Surrogate-model predictions

ML-r2SCAN+rVV10 run on Pm-3n Cr3Si(100) on Pm-3m NdHg(111) finished: work of separation = 2.9 J m-2
ML-r2SCAN+rVV10 run on Co (0001)/Si-terminated Ti₃SiC₂ (0001) (remark: this method has passed no lab check, and failed one on pairs that react) finished: work of separation = 4.4 J m-2
ML-r2SCAN+rVV10 run on P63/mmc Nb2GaC(0001) on Pa-3 PdSb2(100) finished: work of separation = 3.1 J m-2
ML-r2SCAN+rVV10 run on orthorhombic PdF₄ (110) on spinel Co₃O₄ (111) finished: work of separation = 1.9 J m-2